Task: estimate the ML-r2SCAN+rVV10 result for CaIn2As2 (P-1, #2).
Answer: elastic constant C12 30 GPa

Q: What does ML-r²SCAN give for Cu3Si7Bi4S18O5 (P63/m, #176)?
A: The elastic constant C12 is 24 GPa.

Task: estimate the ML-r2SCAN+rVV10 result for C3HClO3 (P21/c, #14).
Answer: elastic constant C12 12 GPa

Q: What does ML-r2SCAN+U give for apatite-type Ba5Mn3O12F?
A: The elastic constant C12 is 45 GPa.

Task: estimate the ML-r²SCAN result for Ni3Zn2Al8 (Cmmm, #65).
Answer: elastic constant C12 74 GPa

Task: estimate the ML-r2SCAN+rVV10 result for Ba3SrBi3 (Cmc21, #36).
Answer: elastic constant C12 19 GPa

Q: What does ML-r²SCAN give for Zn5Au2Al (I4/mmm, #139)?
A: The elastic constant C12 is 96 GPa.

Task: estimate the ML-r2SCAN+U result for Sr4MnIr3O12 (P-1, #2).
Answer: elastic constant C12 116 GPa

Task: estimate the ML-r²SCAN result for Y12CrNi3B28 (Cm, #8).
Answer: elastic constant C12 70 GPa

Task: estimate the ML-r²SCAN result for KLu4NO8 (Cmmm, #65).
Answer: elastic constant C12 62 GPa

Q: What does ML-r²SCAN give for Ag2Ca3Si6O16 (P-1, #2)?
A: The elastic constant C12 is 56 GPa.

Q: What does ML-r²SCAN give for Cs2Be2Si2O7 (Amm2)?
A: The elastic constant C12 is 36 GPa.